Machine-learning estimates, not calculations

With ML-estimated r2SCAN+rVV10, we obtain for a film of monoclinic Pt5Se4(001) on cubic CdF2(110) (remark: this method failed a lab check: work of separation) an ideal work of separation (W_sep) of 0.62 J/m².
With ML-estimated r2SCAN+rVV10, we obtain for Pmmn Ag3Sn(100) on Immm K2PtS2(011) (remark: this method failed a lab check: work of separation) an ideal work of separation (W_sep) of 0.54 J/m².
With ML-estimated r2SCAN+rVV10, we obtain for a film of fcc Cu(110) on rhombohedral RbLaSe2(0001) (remark: this method failed a lab check: work of separation) an ideal work of separation (W_sep) of 0.33 J/m².
Calculations on Co(0001) on B-ended VB2(0001) (aluminium diboride structure) with ML-estimated r2SCAN+rVV10 (remark: this method has passed no lab check, and failed one on pairs that react) yield a separation work of 4.88 J/m².
Calculations on a film of fcc Au(111) on cubic Li2S(110) with ML-estimated r2SCAN+rVV10 (remark: this method failed a lab check: work of separation) yield an ideal work of separation (W_sep) of 0.78 J/m².
With ML-estimated r2SCAN+rVV10, we obtain for a film of CsCl-type TmTl(110) on trigonal SiTe2(0001) an ideal work of separation (W_sep) of 1.6 J/m².
With ML-estimated r2SCAN+rVV10, we obtain for Cd(0001)/TiSi(210) (remark: this method has passed no lab check, and failed one on pairs that react) a separation work of 1.39 J/m².
With ML-estimated r2SCAN+rVV10, we obtain for I4/mcm Ta2Ni(101) on I41md NbAs(001) an ideal work of separation (W_sep) of 4.86 J/m².
With ML-estimated r2SCAN+rVV10, we obtain for a film of orthorhombic Cr3C2(001) on monoclinic Pt3Si(11-1) an ideal work of separation (W_sep) of 4.28 J/m².
With ML-estimated r2SCAN+rVV10, we obtain for a film of antifluorite Ir2P(111) on cubic Mo3Ga(111) an ideal work of separation (W_sep) of 5.12 J/m².
With ML-estimated r2SCAN+rVV10, we obtain for a film of fcc Au(110) on loellingite FeAs2(010) (remark: this method failed a lab check: work of separation) an ideal work of separation (W_sep) of 1.71 J/m².
With ML-estimated r2SCAN+rVV10, we obtain for a film of hexagonal InN(0001)A on trigonal SrMg2N2(0001) an ideal work of separation (W_sep) of 2.46 J/m².
Calculations on a film of cubic Co2MnSi(110) on cubic NbN(100) with ML-estimated r2SCAN+rVV10 yield an ideal work of separation (W_sep) of 2.65 J/m².
Calculations on a film of tetragonal FePd(101) on B2 YAg(110) with ML-estimated r2SCAN+rVV10 yield an ideal work of separation (W_sep) of 3.05 J/m².
Calculations on a film of orthorhombic SrSn(111) on hexagonal YCu5(11-21) with ML-estimated r2SCAN+rVV10 yield an ideal work of separation (W_sep) of 1.71 J/m².
With ML-estimated r2SCAN+rVV10, we obtain for Pm-3m NiAl(110) on F-43m BeS(100) (remark: this method failed a lab check: work of separation) an ideal work of separation (W_sep) of 1.12 J/m².